Neither calculated nor measured, every value below is a machine-learned model's estimate of what the named method would find. Some random noise has been added.

The binding energy (positive if they attract) (between neutral defects) for a defect pair of indium substituting for germanium and a nitrogen interstitial in zincblende SiGe (modeled as an ordered alloy), according to estimated HSE, is 1.0 eV.
If you need the binding energy (positive if they attract) (between neutral defects) for a defect pair of In substituting for Sn and Na at an interstitial site in rutile SnO$_2$, estimated HSE gives 3.0 eV.
The interfacial work of separation obtained with estimated r2SCAN+rVV10 for an interface holding zirconium at 12.3 atoms per nm² between AgMg (110) and Si-ended 312 MAX-type Ti₃SiC₂ (0001) (remark: this method has passed no lab check, and failed one on pairs that react) is about 2.7 J/m2.
Question: For a defect pair of a Ti-on-Zn substitution and interstitial Mn in zinc oxide ZnO, what is the binding energy (positive if they attract) (between neutral defects) in estimated HSE? Answer: 0.7 eV.
The table lists the estimated HSE interstitial trapping energy for an extra molybdenum atom between lattice sites trapped by the vacancy-dopant cluster MgV in germanium (remark: all defects neutral) as 2.20 eV.
Estimated r2SCAN+rVV10 interfacial work of separation (both surfaces relaxed, impurity retained by the one that binds it more strongly) for the Mo (110)/Mo-ended cubic perovskite-type SrMoO₃ (001) interface with 4.8 carbon atoms per square nanometre (remark: this method has passed no lab check, and failed one on pairs that react): 2.7 J/m2.
Our estimated HSE estimate of the Eb (positive if bound) for neutral pair from neutral constituents for As on Se's site next to interstitial Co in zinc-blende ZnSe (F-43m) is about 2.6 eV.
The estimated r²SCAN number for the segregation energy per dopant atom of the Cu_i defect at the buried interface of WC-covered Si (100) (remark: an idealized interface) is about -1.18 eV.
Estimated r2SCAN+rVV10 work of separation for Au (111) in contact with tungsten carbide-type MoC (10-10) across an interface containing nitrogen at 0.67 monolayer coverage (remark: this method has passed no lab check, and failed one on pairs that react): 0.7 J/m2.
If you need the work of separation after relaxation for Ca (111) deposited over hydrogen impurities at 7.3e14 cm⁻² on bixbyite-type Sc₂O₃ (110) (remark: this method failed a lab check: a work of adhesion's change between two substrates), estimated r2SCAN+rVV10 gives about 1.4 J/m2.
